Surrogate-model predictions

ML-HSE06 run on 3C-silicon carbide [F-43m], V_Si-mediated Na_Si diffusion, q = -1 finished: migration barrier = 4.53 eV
estimated HSE06 run on rhombohedral yttrium oxyfluoride [R-3m], diffusion of interstitial Hf, q = +4 finished: migration barrier = 2.32 eV
ML-estimated HSE06 run on GaAs [F-43m], Nb migration by the interstitial mechanism, zinc-blende, charge +4 finished: migration barrier = 1.92 eV
surrogate r2SCAN run on CdTe [F-43m], C migration by the vacancy mechanism, zinc-blende, on Te's site, paired with a vacancy of Te, charge -2 finished: migration barrier = 1.91 eV
ML-r2SCAN run on zinc-blende ZnTe [F-43m], diffusion of interstitial C, q = 0 finished: migration barrier = 0.64 eV
ML-r2SCAN run on ordered ferroelectric Hf0.5Zr0.5O2 [Pc], diffusion of interstitial Cu, q = +2 finished: migration barrier = 1.78 eV
surrogate r2SCAN run on β-silicon nitride [P63/m], diffusion of interstitial Ti, q = +1 finished: migration barrier = 0.86 eV
estimated r2SCAN run on wurtzite gallium nitride [P63mc], V_Ga-mediated Re_Ga diffusion, q = +1 finished: migration barrier = 2.93 eV
ML-predicted r2SCAN run on α-quartz germania [P3121], V_O-mediated C_O diffusion, q = 0 finished: migration barrier = 3.11 eV
ML-predicted HSE06 run on bixbyite indium(III) oxide [Ia-3], diffusion of interstitial Ge, q = +2 finished: migration barrier = 1.34 eV
ML-predicted r2SCAN run on zinc-blende ZnS [F-43m], diffusion of interstitial Cu, q = +2 finished: migration barrier = 0.47 eV
ML-r2SCAN run on zinc-blende boron nitride [F-43m], diffusion of interstitial Be, q = +2 finished: migration barrier = 1.56 eV
ML-estimated HSE06 run on wurtzite beryllium oxide [P63mc], V_Be-mediated Ta_Be diffusion, q = +1 finished: migration barrier = 2.55 eV
ML-estimated HSE06 run on diamond-cubic germanium [Fd-3m], diffusion of interstitial P, q = 0 finished: migration barrier = 0.47 eV
surrogate HSE06 run on Y3Al5O12 [Ia-3d], Bi migration by the interstitial mechanism, garnet, charge +3 finished: migration barrier = 1.47 eV
estimated HSE06 run on zinc-blende gallium antimonide [F-43m], diffusion of interstitial Ni, q = +2 finished: migration barrier = 0.77 eV
surrogate HSE06 run on zinc-blende gallium phosphide [F-43m], V_P-mediated Si_P diffusion, q = 0 finished: migration barrier = 2.79 eV
ML-HSE06 run on rhombohedral LAO [R-3c], diffusion of interstitial Sb, q = +5 finished: migration barrier = 2.97 eV
ML-r2SCAN run on anatase titanium dioxide [I41/amd], diffusion of interstitial W, q = +2 finished: migration barrier = 1.76 eV
ML-predicted r2SCAN run on ordered crystalline IGZO [P2/m], diffusion of interstitial Sc, q = +3 finished: migration barrier = 1.43 eV
surrogate HSE06 run on zinc-blende aluminum arsenide [F-43m], V_Al-mediated Si_Al diffusion, q = -2 finished: migration barrier = 2.4 eV
ML-predicted HSE06 run on BAs [F-43m], Ge migration by the interstitial mechanism, zinc-blende, charge +4 finished: migration barrier = 2.72 eV
surrogate r2SCAN run on wurtzite zinc oxide [P63mc], V_O-mediated Br_O diffusion, q = +1 finished: migration barrier = 2.65 eV
ML-estimated HSE06 run on ZnSe [F-43m], C migration by the vacancy mechanism, zinc-blende, on Se's site, paired with a vacancy of Se, charge 0 finished: migration barrier = 2.01 eV